Calculated results with some random noise added

When a complex of substitutional strontium on the hafnium sublattice and titanium substituting for hafnium in ferroelectric orthorhombic HfO2 is calculated with approximate HSE06 (remark: the host may rearrange around Sr_Hf–Ti_Hf(+1); the host may rearrange around Sr_Hf–Ti_Hf(0)), the location of ε(+1/0) above the valence band edge is 0.91 eV.
We ran approximate HSE06 on the nearest-neighbour pair of a vacant As site and H at an interstitial site in cubic BAs (space group F-43m) (remark: v_As–H_i(0) can rearrange into a lower defect; v_As–H_i can rearrange into a lower defect; v_As(0) can rearrange into a lower defect) and found that its binding energy (positive if they attract) (v_As(0) + H_i(0) → v_As–H_i(0)) is 3.55 eV.